Properties predicted by machine learning.

[an ML model of the study of a defect (r2SCAN, against HSE06's band edges)] BaLa2O4 (Ama2), N_i (remark: further charges may be stable): defect formation energy at mid-gap under the most favorable growth conditions = 3.75 eV
[ML-r2SCAN+rVV10 with HSE06 band edges] anti-Ruddlesden–Popper Ca4Bi2O, Po_Bi (remark: further charges may be stable): charge-state transition level (0/+) referenced to the VBM = 1.41 eV
[ML-r2SCAN with hybrid band edges] a-Ti0.7Zr0.3O2/4H-SiC (remark: a learned potential made the glass; this method failed a lab check): conduction-band offset (Ti0.7Zr0.3O2 minus 4H-SiC) = -0.32 eV
[ML-BEEF-vdW, on RPBE's structures] HfN (Fm-3m), (100) surface: BEEF-vdW hydrogen adsorption energy E_ads = -0.51 eV
[ML-r2SCAN meta-GGA] Hf4B3N (Pm-3m), (110) surface plane: vacuum work function = 3.71 eV
[ML-r2SCAN meta-GGA] Ir6ZnAl5 (Cmmm): estimated bandgap energy = 0.00 eV
[ML-r2SCAN+rVV10 with HSE06 band edges] Cd(0001) in contact with cubic perovskite-type KMgF3(110): electron barrier height = 3.06 eV
[ML-r2SCAN+rVV10] amorphous Li81Sr11Si8 oxide (remark: a learned potential made the glass): tensile modulus = 70 GPa
[ML-r2SCAN meta-GGA] a-HfSiO4/crystalline TaZrPd2 interface, with 7 interfacial O atoms per nm² (remark: a learned potential made the glass; this method failed a lab check): eWF = 4.46 eV
[ML-HSE06 hybrid DFT] melt-quenched amorphous Si0.84Sr0.11Hf0.05Ox (remark: a learned potential made the glass): estimated band gap including tail states = 5.63 eV
[ML-r2SCAN meta-GGA] Sr6YGa(AlO3)6 (R-3): electron effective mass m* = 0.44 m0
[ML-RPBE] cupric sulfide (P6_3/mmc), (0001) surface plane: oxygen adsorption energy calculated with the RPBE functional = 1.97 eV
[ML-HSE06 hybrid DFT] LiBi3Te4Cl2 (Amm2): estimated bandgap energy = 0.95 eV
[ML-r2SCAN with HSE06 band edges] cadmium iron oxide (Fd-3m), Cd_i (remark: further charges may be stable): charge-state transition level (0/+) referenced to the VBM = 2.79 eV
[ML-r2SCAN+rVV10 with HSE06 band edges] B2SbP (P-4m2), Sb_P, Δμ at the growth limit of lowest defect ΔHf (remark: further charges may be stable): defect formation energy with EF halfway between the VBM and CBM = 0.39 eV
[ML-r2SCAN meta-GGA] DyPd2As2 (I4/mmm): modulus of rigidity = 33.1 GPa